Estimates for ideal, clean interfaces

Al(111) grown on RhF3(0001) / estimated r2SCAN+rVV10 (remark: this method failed a lab check: work of separation) / work of separation 4.69 J/m^2
C2/m Pt3Si(11-1) on Fd-3m ScNi2(111) / estimated r2SCAN+rVV10 / work of separation 4.52 J/m^2
PdCu3(110) grown on Ni3Se2(01-12) / estimated r2SCAN+rVV10 / work of separation 1.89 J/m^2
Li(100) grown on PaN(100) / estimated r2SCAN+rVV10 / work of separation 1.53 J/m^2
P4/mbm Hf3Si2(111) on P-3m1 Pr2O2S(01-11) / estimated r2SCAN+rVV10 (remark: this method failed a lab check: work of separation) / work of separation 1.7 J/m^2
CuAu(110) grown on CuInSe2(101) / estimated r2SCAN+rVV10 (remark: this method failed a lab check: work of separation) / work of separation 1.22 J/m^2
Fm-3m Ag(111) on P-62m TaN(10-11) / estimated r2SCAN+rVV10 / work of separation 1.93 J/m^2
ilmenite-structured MgTiO3(0001)/K(110) interface / estimated r2SCAN+rVV10 (remark: this method failed a lab check: a work of adhesion's change between two substrates) / work of separation 1.04 J/m^2
Ni3P(110) grown on cubic CuI(110) / estimated r2SCAN+rVV10 (remark: this method failed a lab check: work of separation) / work of separation 1.01 J/m^2
Fm-3m ZrN(100) on Fm-3m LaMg3(111) / estimated r2SCAN+rVV10 / work of separation 1.63 J/m^2
AuSn(10-10) grown on BaMg2P2(0001) / estimated r2SCAN+rVV10 (remark: this method failed a lab check: work of separation) / work of separation 0.91 J/m^2
Y2C3(110) grown on Ba3Nb2O8(01-12) / estimated r2SCAN+rVV10 (remark: this method failed a lab check: work of separation) / work of separation 1.31 J/m^2